According to ML-HSE06 hybrid DFT, La on Ba's site in Ba2MgWO6 [Fm-3m] (remark: further charges may be stable) has an E(+/0) - E_VBM of 3.78 eV.